Task: estimate the ML-r2SCAN+rVV10 result for CaSc2S4 (space group P-3) (remark: without LO-TO splitting).
Answer: highest optical phonon frequency at Γ 373 1/cm

Q: What does ML-DFT-r2SCAN give for glassy Ti0.41Ta0.34Nb0.25O2.295 (remark: a learned potential made the glass)?
A: The static dielectric constant is 24.

Q: What does ML-r2SCAN+rVV10 with HSE06 band edges give for P63/mmc Pt2B(0001) on P63mc InN(10-10) (remark: this method failed a lab check)?
A: The Schottky barrier height for electrons is -0.5 eV.

Q: What does ML-r2SCAN+rVV10 with HSE06 band edges give for the Bi(0001)/Cu2O(111) interface?
A: The Schottky barrier height for electrons is 0.9 eV.

Q: What does ML-DFT-r2SCAN give for Ca3Rh2Au (space group P4/mmm)?
A: The plasma energy ħω_p is 4.8 eV.

Q: What does ML-DFT-HSE06 give for C18H28CuN6O10 (space group Cm)?
A: The predicted band-gap energy is 3.9 eV.

Q: What does ML-r2SCAN+rVV10 give for PbSc2S4 (space group P6_3mc)?
A: The electron band mass is 1.2 m0.

Task: estimate the ML-r2SCAN+U result for FePAsO6 (space group P42nm).
Answer: E_form -1.8 eV/atom

Task: estimate the ML-r2SCAN on a learned potential's paths result for migration of the Fe vacancy in iron(II) sulfate (FeSO4) (space group Cmcm) (ion charge: 2, path: the easiest).
Answer: activation energy for migration 1.3 eV

Q: What does ML-r2SCAN with HSE06 band edges give for a Te vacancy (V_Te) in Mg2Cd2TeSe3 (space group C2) (in the growth that favours it most) (remark: further charges may be stable)?
A: The defect formation energy E^f for a mid-gap Fermi level is 1.9 eV.

Q: What does ML-DFT-r2SCAN give for the Y2RhCu(331) surface (space group Fm-3m)?
A: The specific surface energy is 1.2 J m⁻².

Q: What does ML-DFT-r2SCAN give for a La3Mg gate electrode on amorphous HfSiO4, with 2 O/nm² at the interface (remark: a learned potential made the glass; this method failed a lab check)?
A: The effective work function (EWF) is 3.7 eV.

Task: estimate the ML-r2SCAN with HSE06's shift result for glassy Zn0.38B0.37W0.2Ge0.05O1.635 (remark: a learned potential made the glass; this method failed a lab check).
Answer: predicted Tauc gap energy ET 4.5 eV

Q: What does ML-r2SCAN+rVV10 give for Ir(001) on CoSi2(111) (fluorite structure) (remark: this method failed a lab check)?
A: The work of separation is 5.0 J m⁻².

Task: estimate the ML-r2SCAN+rVV10 result for Hg2Ga2SeS3 (space group C2).
Answer: average lattice thermal conductivity κL at room temperature without isotope scattering (Boltzmann transport equation, r2SCAN) 0.7 W/(m K)

Task: estimate the ML-r2SCAN with HSE06 band edges result for Cu on the Ga site (Cu_Ga) in MnCuGa2Se4 (space group I-4) (in the growth that favours it most) (remark: further charges may be stable).
Answer: defect formation energy E^f for a mid-gap Fermi level 0.2 eV

Task: estimate the ML-r2SCAN with HSE06's shift result for glassy Mg0.82Si0.1K0.08O1.06 (remark: a learned potential made the glass; this method failed a lab check).
Answer: predicted Tauc gap energy ET 4.4 eV

Task: estimate the ML-DFT-r2SCAN result for Co/Ge site exchange in LaCoGe (space group Pnma) (charge: 0).
Answer: ΔE for site exchange of a nearby atom pair 1.7 eV

Q: What does ML-DFT-HSE06 give for the SbZrO4(001) surface (space group P-1) (from the bulk band edges)?
A: The ionisation energy is 6.8 eV.

Q: What does ML-DFT-r2SCAN give for Dy3AgSiSe7 (space group P6_3)?
A: The electron band mass is 0.7 m0.

Q: What does ML-r2SCAN+rVV10 with HSE06 band edges give for Ir2Si(100)/As2Se3(010) (remark: this method failed a lab check)?
A: The Schottky barrier height for electrons is 1.3 eV.

Q: What does ML-DFT-HSE06 give for NbSb3NCl6O4F9 (space group C2/m)?
A: The predicted band-gap energy is 3.8 eV.

Q: What does ML-DFT-r2SCAN give for NaPdUSe3 (space group Cmcm)?
A: The electron band mass is 4 m0.

Q: What does ML-r2SCAN+rVV10 give for SbAsF8 (space group P2_1/m)?
A: The electron band mass is 1.3 m0.